# Estimates from a network trained on simulations for possibly hypothetical materials (not first-principles results)

crystal  symmetry  case  theory  result
ordered Sn0.25Ge0.5Si0.25  I-42d  -  ML-DFT (r2SCAN)  isotopically pure average lattice thermal conductivity at 300 K (r2SCAN, BTE) 34 W/(m·K)
C22H12N4  P-1  at T = 300 K  ML-r2SCAN+rVV10  isotopically pure lattice thermal conductivity 2.8 W/(m·K)
C9H11NO5  P21  -  ML-r2SCAN+rVV10  isotopically pure average lattice thermal conductivity at 300 K (r2SCAN, BTE) 1.3 W/(m·K)
CdAg2SiSe4  I-42m  -  ML-DFT (r2SCAN)  isotopically pure average lattice thermal conductivity at 300 K (r2SCAN, BTE) 0.5 W/(m·K)
Na4MnO4  P-421c  -  ML-DFT (r2SCAN)  isotopically pure average lattice thermal conductivity at 300 K (r2SCAN, BTE) 2.1 W/(m·K)
Rh2Se3O9  P63/m  at T = 300 K  ML-DFT (r2SCAN)  isotopically pure lattice thermal conductivity 7 W/(m·K)
PCr2N3  Cmc21  at 300 K  ML-DFT (r2SCAN)  isotopically pure lattice thermal conductivity 45 W/(m·K)
NbOF3  P21/c  at T = 300 K  ML-r2SCAN+rVV10  isotopically pure lattice thermal conductivity 2.1 W/(m·K)
Cu12Nb3PO16  Cmc21  -  ML-DFT (r2SCAN)  isotopically pure average lattice thermal conductivity at 300 K (r2SCAN, BTE) 1.2 W/(m·K)
FeO(OH)  Pmn21  at 300 K  ML-r2SCAN+U  isotopically pure lattice thermal conductivity 15 W/(m·K)
La2Ag2As3  C2/m  at 300 K  ML-r2SCAN+rVV10  isotopically pure lattice thermal conductivity 1.8 W/(m·K)
RhNaRb2F6  Fm-3m  at T = 300 K  ML-DFT (r2SCAN)  isotopically pure lattice thermal conductivity 1.9 W/(m·K)
SrGa2O4  P21  at 300 K  ML-DFT (r2SCAN)  isotopically pure lattice thermal conductivity 2.0 W/(m·K)
Ba2CeThP4  P2/m  -  ML-DFT (r2SCAN)  isotopically pure average lattice thermal conductivity at 300 K (r2SCAN, BTE) 6 W/(m·K)
Zr2W2O7  Fd-3m  at 300 K  ML-r2SCAN+U  isotopically pure lattice thermal conductivity 3 W/(m·K)
Bi2GdO4At  P4/mmm  at T = 300 K  ML-DFT (r2SCAN)  isotopically pure lattice thermal conductivity 5 W/(m·K)
Li2CaTb2Ir2Se8  Cm  at 300 K  ML-r2SCAN+rVV10  isotopically pure lattice thermal conductivity 1.8 W/(m·K)
Si7Ge4  R3m  at T = 300 K  ML-DFT (r2SCAN)  isotopically pure lattice thermal conductivity 45 W/(m·K)
GaMgAsS  R3m  -  ML-DFT (r2SCAN)  isotopically pure average lattice thermal conductivity at 300 K (r2SCAN, BTE) 24 W/(m·K)
ZnCu2SiTe2Se2  C2  at T = 300 K  ML-DFT (r2SCAN)  isotopically pure lattice thermal conductivity 6 W/(m·K)
AgAl3Sb2Te2  P-4m2  at 300 K  ML-r2SCAN+rVV10  isotopically pure lattice thermal conductivity 3 W/(m·K)
PdBe8Zn7S16  P1  at T = 300 K  ML-r2SCAN+rVV10  isotopically pure lattice thermal conductivity 10 W/(m·K)
ordered MgTe0.5S0.5  P-4m2  -  ML-DFT (r2SCAN)  isotopically pure average lattice thermal conductivity at 300 K (r2SCAN, BTE) 12 W/(m·K)
W2TaCsS6  P-62m  temperature: 300  ML-r2SCAN+rVV10  isotopically pure average lattice thermal conductivity at 300 K (r2SCAN, BTE) 11 W/(m·K)
GaCuF6  P-1  at T = 300 K  ML-DFT (r2SCAN)  isotopically pure lattice thermal conductivity 10 W/(m·K)
NbCa3O5  P21/c  at T = 300 K  ML-DFT (r2SCAN)  isotopically pure lattice thermal conductivity 3 W/(m·K)
HfAgTeO6  C2/c  temperature: 300  ML-DFT (r2SCAN)  isotopically pure average lattice thermal conductivity at 300 K (r2SCAN, BTE) 5 W/(m·K)
chalcopyrite CdSiSb2  -  temperature: 300  ML-r2SCAN+rVV10  isotopically pure average lattice thermal conductivity at 300 K (r2SCAN, BTE) 6 W/(m·K)
V2Ga2S5  P-3m1  at T = 300 K  ML-r2SCAN+rVV10  isotopically pure lattice thermal conductivity 17 W/(m·K)
WSc2HfCaO9  P4mm  temperature: 300  ML-DFT (r2SCAN)  isotopically pure average lattice thermal conductivity at 300 K (r2SCAN, BTE) 5 W/(m·K)
LiAlSe2  I-42d  -  ML-DFT (r2SCAN)  isotopically pure average lattice thermal conductivity at 300 K (r2SCAN, BTE) 13 W/(m·K)
RhCu14Ga14Zn3Se25N7  P-1  at T = 300 K  ML-DFT (r2SCAN)  isotopically pure lattice thermal conductivity 2.6 W/(m·K)